# Predictions of a model fitted to DFT (not simulated directly)

thallium niobium chloride TlNbCl6 [Fm-3m]; ML-r2SCAN meta-GGA; energy separation between the two lowest conduction bands 0.00 eV
NiAsP [Pmn21]; ML-r2SCAN meta-GGA; lowest principal unscreened plasma frequency 3.45 eV